crystal  space group  case  method  result
Co$_4$CS$_3$O$_3$  C2/m  -  ML-r2SCAN+U  Weiss constant θ -132 K
Ni$_3$RhGe$_2$  P4/mmm  -  ML-r2SCAN  imaginary dielectric function ε$_2$ (interband only) at 1 eV 39
TlCuCdGeSe4  Cc  -  ML-r2SCAN  density 6.0 g/cm3
TaSi14Mg  Cmmm  -  ML-r2SCAN  E$_{coh}$ (SOC) 4.6 eV atom⁻¹
Li3Ba3Sb2As  P-62m  -  ML-r2SCAN+rVV10 shifted to the HSE06 gap  ideal PCE at 0.5 μm absorber thickness (direct transitions only) 28 %
Mg$_2$MnGa  P2$_1$/m  -  ML-r2SCAN  bare conduction-electron plasma energy E$_p$ 4.1 eV
tetragonal Hf$_2$Si(101)/tetragonal ZnGa$_2$S$_4$(100) interface  -  -  ML-r2SCAN+rVV10  interface dipole barrier -2.0 eV
HgCd$_2$S$_3$  Cc  phosphorus incorporated on the sulfur sublattice  ML-r2SCAN+rVV10, against HSE06's band edges  deepest defect level measured from the nearest band edge 0.5 eV